Compound	Space group	Case	Theory	E_mig [eV]
Cs2Ba2SiBiSb5	P2/c	Cs migration by the interstitial mechanism, charge: 3, path: the easiest	ML-HSE06 on a learned potential's paths	0.26
Ca2Nb2O7	Cmc21	Ca migration by the vacancy mechanism, charge: 2, path: the easiest	ML-HSE06 on a learned potential's paths	1.89
barium orthostannate (Ba2SnO4)	Cmce	oxygen vacancy diffusion, ion charge: -2, path: the easiest	ML-r2SCAN on a learned potential's paths	0.48
Ga2 Mg1 N4 Sn1	I-42m	interstitial magnesium diffusion, ion charge: 2, path: the easiest	ML-HSE06 on a learned potential's paths	2.12
Ge1 Si7	P-43m	germanium vacancy diffusion, ion charge: 3, path: the easiest	ML-HSE06 on a learned potential's paths	1.36
NdTaO4	P21/c	Nd migration by the vacancy mechanism, charge: 2, path: the easiest	ML-r2SCAN on a learned potential's paths	2.73
Zn2N	Cm	Zn migration by the interstitial mechanism, path: the easiest	ML-r2SCAN on a learned potential's paths	0.31
In1 Si1 Te3	P-31m	tellurium vacancy diffusion, ion charge: -2, path: the easiest	ML-r2SCAN+rVV10 on a learned potential's paths	1.31
manganese monosilicide (MnSi)	P6/mmm	manganese vacancy diffusion, path: the easiest	ML-r2SCAN on a learned potential's paths	1.87
BiMgSe2	R-3m	Se migration by the interstitial mechanism, path: the easiest	ML-r2SCAN+rVV10 on a learned potential's paths	0.28
Mn2 O7 Y2	Fd-3m	oxygen vacancy diffusion, ion charge: -2, path: the easiest	ML-HSE06 on a learned potential's paths	0.85
Cu1 Ga3 Rh1	Pm-3m	copper vacancy diffusion, path: the easiest	ML-r2SCAN on a learned potential's paths	1.35
Be1 Co1 Si1	P4/nmm	interstitial silicon diffusion, path: the easiest	ML-r2SCAN on a learned potential's paths	0.89
Mg6 O8 Zr1	Fm-3m	magnesium vacancy diffusion, ion charge: 2, path: the easiest	ML-r2SCAN on a learned potential's paths	1.04
Co6 Ge1 Si1	P-6m2	germanium vacancy diffusion, path: the easiest	ML-r2SCAN on a learned potential's paths	1.12
Ca1 Gd2 O4	Pnma	oxygen vacancy diffusion, ion charge: -2, path: the easiest	ML-r2SCAN on a learned potential's paths	0.41
Gd15Ta6W2O42	P21/c	Gd migration by the vacancy mechanism, charge: 3, path: the easiest	ML-HSE06 on a learned potential's paths	2.91
Sc1 Sn1 Y1	F-43m	scandium vacancy diffusion, path: the easiest	ML-HSE06 on a learned potential's paths	1.09
Al1 Mg1 O2	R-3m	magnesium vacancy diffusion, ion charge: 1, path: the easiest	ML-r2SCAN on a learned potential's paths	1.33
Cu2MgAlS4	Pmn21	Cu migration by the interstitial mechanism, charge: 1, path: the easiest	ML-HSE06 on a learned potential's paths	0.20
Y2Cu4Te9C3	P21/m	C migration by the vacancy mechanism, path: the easiest	ML-r2SCAN on a learned potential's paths	1.58
Ba1 Ni1 O2	Cmcm	barium vacancy diffusion, ion charge: 2, path: the easiest	ML-r2SCAN+U on a learned potential's paths	1.60
In2 Nb3	I4/mmm	interstitial niobium diffusion, path: the easiest	ML-r2SCAN on a learned potential's paths	0.36
Hf5 N1 P3	P63/mcm	hafnium vacancy diffusion, path: the easiest	ML-r2SCAN on a learned potential's paths	2.50